Estimated by a model fitted to DFT

{"compound": "monoclinic ZrO2", "space_group": "P21/c", "system": "Ca on Zr's site next to Li on Zr's site", "method": "ML-HSE06 hybrid DFT", "E_bind for (Ca_Zr-Li_Zr)[5-] formed from Ca_Zr[2-] + Li_Zr[3-] (positive means attraction) [eV]": -0.87}
{"compound": "monoclinic gallia", "system": "Nb–S complex (NbGa–SO)", "method": "estimated HSE06 hybrid DFT", "E_bind for (Nb_Ga-S_O)[4+] formed from Nb_Ga[2+] + S_O[2+] (positive means attraction) [eV]": -1.13}
{"compound": "4H-SiC", "space_group": "P63mc", "system": "Ge on Si's site next to interstitial Mn", "method": "surrogate HSE06 hybrid DFT", "E_bind for neutral defects (positive means attraction) [eV]": -0.01}
{"compound": "θ-aluminium oxide", "space_group": "No. 12", "system": "Zn–N complex (Zn_Al–Nᵢ)", "method": "estimated HSE06 hybrid DFT", "E_bind for Fermi level in the middle of the gap (positive means attraction) [eV]": -0.07}
{"compound": "m-hafnium dioxide", "system": "P–P complex (PHf–PHf)", "method": "ML-estimated HSE06 hybrid DFT", "E_bind for (P_Hf-P_Hf)[2+] formed from P_Hf[+] + P_Hf[+] (positive means attraction) [eV]": 0.73}
{"compound": "gallium(III) nitride (GaN)", "system": "Fe–Ga complex (Fe_Ga–Gaᵢ)", "method": "ML-estimated HSE06 hybrid DFT", "E_bind for Fermi level at the valence band maximum (positive means attraction) [eV]": 1.03}